Provenance: each value below was estimated by a machine-learned model emulating the named method, and none was calculated or measured. Some random noise has been added.

System: O on Ge's site next to Se on Si's site in zinc-blende SiGe (F-43m, an ordered alloy); functional: ML-predicted HSE06; E$_{bind}$ (neutral defects, positive means attraction): about 2.12 eV.
The ML-predicted HSE06 result for the association energy (positive means attraction) for neutral pair from neutral constituents of the Pt–W complex (Pt_Si–W_Si) in zinc-blende Si0.5Ge0.5 (ordered mixed crystal) is 1.2 eV.
Entry for a pair made of a vanadium interstitial defect and a tungsten-on-silicon substitution in zincblende SiGe (F-43m, cubic, modeled as an ordered alloy): ML-predicted HSE06 pair binding energy (positive means attraction) for neutral defects = 2.5 eV.
Entry for Al on Ge's site next to Fe on Ge's site in zinc-blende SiGe (F-43m, an ordered alloy): ML-predicted HSE06 Eb for neutral defects (positive if bound) = about 0.4 eV.
The ML-predicted HSE06 functional places the binding energy (positive if they attract) (between neutral defects) for a Cu interstitial defect next to a substitutional Mg atom (Cu<sub>i</sub>–Mg<sub>Si</sub>) in Si-I at about 1.7 eV.
